# Learned estimates of DFT results for known or invented materials

| Compound | Method | Valence offset (film less substrate) [eV] |
|---|---|---|
| CaSO<sub>4</sub>(001)/Ba<sub>2</sub>OTe(001) heterointerface | ML-r2SCAN+rVV10 with HSE06 band edges | -3.92 |
| I41/amd ZrSiO4(110) on R-3m Al4C3(0001) | ML-r2SCAN+rVV10 with HSE06 band edges | -4.70 |